Learned estimates of DFT results for possibly hypothetical materials

[ML-r²SCAN+rVV10] O9 S3 Sb8 in P-1, Vac(S)⁰ defect, S-rich: defect formation energy = 2.06 eV
[ML-r²SCAN+rVV10] Cd2 Ge1 S4 in I-42m, Vac(S)⁰ defect, S-rich: defect formation energy = 2.10 eV
[ML-r²SCAN+rVV10] Ca1 Cd3 Cl12 Cs4 in Im-3m, Vac(Cl)⁰ defect, Cl-rich: defect formation energy = 3.58 eV
[ML-DFT (r2SCAN)] Au2 Sn1 Tb2 in P4/mbm, Vac(Au)⁰ defect, Au-rich: defect formation energy = 1.46 eV